Approximate values from a learned model for materials that may not exist (not simulated directly):

ML-r²SCAN run on MgZr(BO3)2 in R-3 finished: electronic polarizability = 10.5 Å³ per formula unit
ML-r²SCAN run on SrAl2As2 in P2/m, monoclinic finished: electronic polarizability = 22.6 Å³ per formula unit
ML-r²SCAN and r²SCAN+rVV10 run on TiSr6F16 in C2/c finished: electronic polarizability = 25.0 Å³ per formula unit
ML-r²SCAN+U and HSE06 run on Co2YFe2AlO7 in Ima2, orthorhombic finished: electronic polarizability = 18.8 Å³ per formula unit
ML-HSE06 run on Zn2(SeO4)(TeO3) in P2_1, monoclinic finished: electronic polarizability = 15.8 Å³ per formula unit
ML-r²SCAN run on Ba2SiSb4O14 in P212121 finished: electronic polarizability = 31.8 Å³ per formula unit
ML-r²SCAN run on Mn4Zn6Pd3O15 in Cc, monoclinic finished: electronic polarizability = 45.8 Å³ per formula unit
ML-HSE06 run on KCdSbS3 in C2/c, monoclinic finished: electronic polarizability = 22.1 Å³ per formula unit
ML-HSE06 run on BaSeS in Cmcm finished: electronic polarizability = 13.1 Å³ per formula unit
ML-HSE06 run on Ca9Sc6Sn2O15F12 in I4/mmm finished: electronic polarizability = 46.3 Å³ per formula unit
ML-r²SCAN and r²SCAN+rVV10 run on Cu2InBS2Se2 in C2, monoclinic finished: electronic polarizability = 26.1 Å³ per formula unit
ML-r²SCAN and r²SCAN+rVV10 run on NiSb2Se6 in C2, monoclinic finished: electronic polarizability = 46.3 Å³ per formula unit
ML-r²SCAN run on In2SbSeO4F3 in P-1 finished: electronic polarizability = 19.1 Å³ per formula unit
ML-HSE06 run on NdMn2O5 in Pbam, orthorhombic finished: electronic polarizability = 13.3 Å³ per formula unit
ML-HSE06 run on KScPdO3 in C2/m, monoclinic finished: electronic polarizability = 10.4 Å³ per formula unit
ML-HSE06 run on YMnAlS4 in Imma, orthorhombic finished: electronic polarizability = 21.8 Å³ per formula unit
ML-HSE06 run on MgZnTe2 in Pmc2_1, orthorhombic finished: electronic polarizability = 18.5 Å³ per formula unit
ML-HSE06 run on AlVWO6 in P3_121, trigonal finished: electronic polarizability = 12.4 Å³ per formula unit
ML-r²SCAN and HSE06 run on Gd3AlO6 in Cmc2_1, orthorhombic finished: electronic polarizability = 15.2 Å³ per formula unit
ML-HSE06 run on Sr3Gd3MnMo2Rh3O18 in Pc, monoclinic finished: electronic polarizability = 51.0 Å³ per formula unit
ML-r²SCAN and r²SCAN+rVV10 run on molybdenum dichloride dioxide in Cc, monoclinic finished: electronic polarizability = 12.3 Å³ per formula unit
ML-r²SCAN and r²SCAN+rVV10 run on Rb3SbS4 in P21/m finished: electronic polarizability = 28.2 Å³ per formula unit
ML-HSE06 run on ErAgO2 in I4_1md, tetragonal finished: electronic polarizability = 7.7 Å³ per formula unit
ML-HSE06 run on Dy4B4O11F2 in C2/c, monoclinic finished: electronic polarizability = 22.3 Å³ per formula unit